Surrogate-model predictions

When I4/mcm Hf2Si(001) on Fm-3m Ir(110) is calculated with estimated r2SCAN+rVV10, the W$_{sep}$ is 6.02 J m-2. We ran estimated r2SCAN+rVV10 on tetragonal NbBO$_4$(110) with a cubic TiIr$_3$(100) overlayer (remark: this method failed a lab check: work of separation) and found that its W$_{sep}$ is 2.5 J m-2. We ran estimated r2SCAN+rVV10 on orthorhombic Al$_2$TiO$_5$(010) with a cubic LaMg(100) overlayer (remark: this method failed a lab check: work of separation) and found that its W$_{sep}$ is 1.62 J m-2. When cubic CaS(100) with a cubic DyH$_2$(110) overlayer is calculated with estimated r2SCAN+rVV10 (remark: this method failed a lab check: work of separation), the W$_{sep}$ is 0.55 J m-2. We ran estimated r2SCAN+rVV10 on Fm-3m BaO(100) on I-42m Cu2CdSiTe4(001) and found that its W$_{sep}$ is 0.64 J m-2. When hexagonal AlB$_2$(0001) with a hexagonal Y$_5$Ge$_3$(10$\bar{1}$0) overlayer is calculated with estimated r2SCAN+rVV10, the W$_{sep}$ is 3.39 J m-2. We ran estimated r2SCAN+rVV10 on trigonal Ta$_2$C(01$\bar{1}$1) with a hexagonal SrPd$_5$(0001) overlayer and found that its W$_{sep}$ is 4.2 J m-2. We ran estimated r2SCAN+rVV10 on rhombohedral BaGeF$_6$(10$\bar{1}$0) with a cubic BaS(100) overlayer and found that its W$_{sep}$ is 0.32 J m-2.